Estimated by a model fitted to DFT

Formula, System, Theory, Charge-neutral pair binding energy [eV]
"In0.5Ga0.5As, with In and Ga in alternate (001) planes (the real alloy is mostly random)", Al occupying one In site paired with one K atom in place of a host In atom at nearest-neighbour distance, ML-predicted HSE06, 0.29